Crystal; Symmetry; Case; Theory; Result
CdAlBO4; I-4; at a temperature of 300 K; ML-r2SCAN; isotopically pure lattice thermal conductivity 11 W/mK
Na2SbAsTe4 (101) surface; Pnma; from the bulk band edges; ML-r2SCAN+rVV10; ionisation energy 4.6 eV
OsSbS; P2_1/c; -; ML-r2SCAN; optical permittivity ε_opt 16
CuNiS2; P1; -; ML-r2SCAN+rVV10; predicted VBM–CBM gap 0.0 eV